ML estimates for real and hypothetical materials (not simulated directly):

ML-HSE06 + SOC run on InAlAs (In fraction 0.625)/GaAsP (P fraction 0.5625) heterojunction (substrate: Si0.875Ge0.125(001)) (remark: this method failed a lab check) finished: valence-band offset (first layer minus the second layer) = 0.37 eV